Machine-learning estimates, not calculations

silicon, Ca_Si-Fe_i pair
functional: ML-estimated HSE06
remark: shallow levels aren't counted
charge transition level (0/-1) below the conduction band minimum: 0.29 eV

monoclinic ZrO2 (P21/c), one K atom in an interstitial position next to the Sc_Zr substitutional defect
functional: surrogate HSE06
remark: shallow levels aren't counted
+1/0 level relative to the VBM: 0.42 eV

wurtzite AlN, Sn replacing an Al atom beside S substituting for N
functional: ML-estimated HSE06
binding energy (positive if they attract) (S_N(+1) + Sn_Al(-1) → S_N–Sn_Al(0)): 1.12 eV

polar orthorhombic HfO2, complex of Mn substituting for Hf and an extra, interstitial Be atom
functional: ML-estimated HSE06
remark: shallow levels aren't counted
position of the 0/-1 level above the VBM: 4.08 eV

wurtzite GaN (P63mc), N_i defect and the P-on-Ga substitution side by side
functional: surrogate HSE06
binding energy (positive if they attract) (between neutral defects): 2.84 eV

MoS2 (P63/mmc), Cu interstitial in charge state +2, bulk 2H
functional: ML-predicted HSE06
long-range migration barrier: 0.55 eV

β-Ga2O3, Ge_Ga-P_Ga pair
functional: ML-estimated HSE06
binding energy for Ge_Ga(+1) + P_Ga(0) → Ge_Ga–P_Ga(+1): 0.19 eV

diamond (C), B_C-N_i pair
functional: estimated HSE06
remark: shallow levels aren't counted
location of ε(-1/-2) above the valence band edge: 4.53 eV